Surrogate-model predictions

[ML-predicted r²SCAN+rVV10] monoclinic NbAs2(20-1) deposited on bcc Nb(100): work of separation = 3.96 J/m²
[ML-predicted r²SCAN+rVV10] Pm-3m ScRh3(100) on Im-3m Cs(110): work of separation = 1.25 J/m²
[ML-predicted r²SCAN+rVV10] Be(0001) bonded to ZnO(10−10) (remark: this method failed a lab check: a work of adhesion's change between two substrates): work of separation = 1.75 J/m²
[ML-predicted r²SCAN+rVV10] hexagonal NbAu2(10-10) deposited on rhombohedral PdCoO2(01-15): work of separation = 4.31 J/m²
[ML-predicted r²SCAN+rVV10] hexagonal Nb2GaC(0001) deposited on PbFCl-type BaHCl(001) (remark: this method failed a lab check: work of separation): work of separation = 0.91 J/m²
[ML-predicted r²SCAN+rVV10] kagome CoSn(10-10) deposited on orthorhombic ScSi(111): work of separation = 2.64 J/m²
[ML-predicted r²SCAN+rVV10] cubic Ba3SnO(110) deposited on cubic SrTl(110): work of separation = 0.73 J/m²
[ML-predicted r²SCAN+rVV10] Fm-3m MgS(100) on F-43m InSb(110): work of separation = 0.23 J/m²
[ML-predicted r²SCAN+rVV10] tetragonal Zr2Ni(110) deposited on hexagonal Ru7B3(11-20): work of separation = 5.39 J/m²
[ML-predicted r²SCAN+rVV10] hexagonal Pt2Ge(10-10) deposited on tetragonal LiOH(001) (remark: this method failed a lab check: work of separation): work of separation = 0.37 J/m²
[ML-predicted r²SCAN+rVV10] Fd-3m Ge(110) on P63/mmc CaIn2P2(10-10): work of separation = 0.87 J/m²
[ML-predicted r²SCAN+rVV10] cubic TiRu(100) deposited on anti-ThCr2Si2-type Gd2BiO2(103): work of separation = 2.75 J/m²